Output of a DFT surrogate for real and hypothetical materials

| compound | symmetry | case | functional | diffusion barrier [eV] |
|---|---|---|---|---|
| Ca1 Hf1 O5 Zr1 | P$\bar{1}$ | Ca diffusing interstitially, ion charge: 2, path: the easiest | ML-r2SCAN on a learned potential's paths | 0.89 |
| CuGaAl2S5 | C2 | Ga migration by the interstitial mechanism, charge: 3, path: the easiest | ML-HSE06 on a learned potential's paths | 0.78 |
| Rh1 Si1 Ti1 Zr1 | F$\bar{4}$3m | Zr diffusing interstitially, path: the easiest | ML-r2SCAN on a learned potential's paths | 0.59 |
| Cu1 Ge2 Zr2 | C2/m | Zr diffusion via vacancies, path: the easiest | ML-r2SCAN on a learned potential's paths | 2.51 |
| Al8PAs7 | F-43m | Al migration by the interstitial mechanism, charge: 3, path: the easiest | ML-r2SCAN on a learned potential's paths | 1.30 |
| Zn | Fm$\bar{3}$m | Zn diffusion via vacancies, path: the easiest | ML-r2SCAN on a learned potential's paths | 0.24 |
| F1 Ni5 Sb3 | I4/mcm | Ni diffusion via vacancies, ion charge: 2, path: the easiest | ML-HSE06 on a learned potential's paths | 1.02 |
| CaO | Fm-3m | O migration by the vacancy mechanism, charge: -2, path: the easiest | ML-r2SCAN on a learned potential's paths | 2.02 |
| Sc1 Si3 Y3 | Pnma | Sc diffusing interstitially, path: the easiest | ML-r2SCAN on a learned potential's paths | 0.80 |
| Cu1 O3 Ra2 | Immm | O diffusion via vacancies, ion charge: -2, path: the easiest | ML-r2SCAN on a learned potential's paths | 1.08 |
| Ba1 Nb2 O4 | Pbcm | Ba diffusion via vacancies, ion charge: 2, path: the easiest | ML-HSE06 on a learned potential's paths | 0.83 |
| Ba24 Mo7 O48 Zr1 | P1 | O diffusion via vacancies, ion charge: -2, path: the easiest | ML-HSE06 on a learned potential's paths | 0.93 |
| PdO2 | P42/mnm | O migration by the vacancy mechanism, charge: -2, path: the easiest | ML-HSE06 on a learned potential's paths | 1.63 |
| Co2SbTe2 | P63/mmc | Co migration by the interstitial mechanism, path: the easiest | ML-r2SCAN+rVV10 on a learned potential's paths | 1.23 |
| Al1 O1 | P$\bar{6}$2m | O diffusing interstitially, path: the easiest | ML-r2SCAN on a learned potential's paths | 1.43 |
| C2 F5 N4 Pb3 Y1 | Cm | Pb diffusion via vacancies, ion charge: 2, path: the easiest | ML-HSE06 on a learned potential's paths | 1.21 |
| O7 P1 Sc3 | R3m | Sc diffusion via vacancies, ion charge: 3, path: the easiest | ML-r2SCAN on a learned potential's paths | 1.63 |
| Ge2 Y1 | P6/mmm | Ge diffusion via vacancies, path: the easiest | ML-r2SCAN on a learned potential's paths | 0.12 |
| Co3 Nb1 | P6$_3$/mmc | Co diffusion via vacancies, path: the easiest | ML-r2SCAN on a learned potential's paths | 1.53 |
| Ba1 Be1 Mg1 Te3 | Cmcm | Te diffusion via vacancies, ion charge: -2, path: the easiest | ML-r2SCAN+rVV10 on a learned potential's paths | 1.05 |
| Mg1 O6 Ta2 | Pbcn | Mg diffusion via vacancies, ion charge: 2, path: the easiest | ML-r2SCAN on a learned potential's paths | 1.75 |
| Cs1 H2 O8 S2 Tl1 | P$\bar{1}$ | S diffusing interstitially, ion charge: 2, path: the easiest | ML-HSE06 on a learned potential's paths | 0.64 |
| Sr2Sn | Fm-3m | Sr migration by the vacancy mechanism, charge: 2, path: the easiest | ML-r2SCAN on a learned potential's paths | 0.53 |
| Bi1 S1 Sb1 | P2$_1$3 | S diffusing interstitially, path: the easiest | ML-r2SCAN on a learned potential's paths | 0.43 |
| C3 N3 Rh1 Sr3 | P6$_3$/m | Sr diffusion via vacancies, ion charge: 2, path: the easiest | ML-r2SCAN on a learned potential's paths | 1.22 |
| Cu2 S4 Sb1 Sn1 | Pmn2$_1$ | Cu diffusing interstitially, ion charge: 1, path: the easiest | ML-r2SCAN on a learned potential's paths | 0.24 |
| Cu3Si | P63/mmc | Cu migration by the vacancy mechanism, path: the easiest | ML-r2SCAN on a learned potential's paths | 0.63 |
| Sr3AlGe2 | P-1 | Sr migration by the vacancy mechanism, path: the easiest | ML-r2SCAN on a learned potential's paths | 0.63 |
| Al8 Ca1 Mg3 | P3m1 | Al diffusion via vacancies, path: the easiest | ML-r2SCAN on a learned potential's paths | 0.62 |
| Ba4 Cu3 O10 Sr3 | Pbcn | O diffusing interstitially, ion charge: -2, path: the easiest | ML-r2SCAN on a learned potential's paths | 1.33 |
| Bi1 Ge2 Te6 Tl1 | R3 | Tl diffusion via vacancies, ion charge: 1, path: the easiest | ML-HSE06 on a learned potential's paths | 1.12 |
| Bi2 O12 Te3 | P$\bar{3}$m1 | Te diffusion via vacancies, ion charge: 2, path: the easiest | ML-r2SCAN on a learned potential's paths | 2.48 |